Formula & Symmetry & Case & Functional & Remark & Result \\
\hline
Pm-3m RuAl(110) on F-43m BAs(110) & - & - & ML-r2SCAN+rVV10 with HSE06 band edges & this method failed a lab check & Schottky barrier height for electrons 1.26 eV \\
cubic TiCr & Pm-3m & Cr–Ti antisite pair, charge: 0 & ML-r2SCAN meta-GGA & - & energy required to interchange two atoms on nearby lattice sites 0.44 eV \\
orthorhombic Sc$_2$Np$_2$O$_5$ & Cmce & - & ML-r2SCAN+rVV10 & - & heat of formation -3.42 eV per atom \\
rhombohedral LiSr$_3$SbO$_6$ & R-3c & - & ML-r2SCAN meta-GGA & - & electron effective mass m* 0.44 m0 \\